| compound | functional | density [g/cm³] |
|---|---|---|
| a-SiScAlOxNy (Si:Sc:Al = 56:32:12, O:N = 89:11) | an ML model of a learned potential | 2.84 |
| a-S58Sb35Te7 | an ML model of a learned potential | 4.21 |
| amorphous Te19Si14S67 | an ML model of a learned potential | 2.71 |
| a-Sb37Se63 | an ML model of a learned potential | 5.19 |
| amorphous Ge49S51 | an ML model of a learned potential | 3.58 |
| amorphous Sr50Al32Si18 oxide | an ML model of a learned potential | 3.67 |
| amorphous As26Te59Se15 | an ML model of a learned potential | 5.32 |
| a-La0.69Mg0.31O1.345 | an ML model of a learned potential | 5.36 |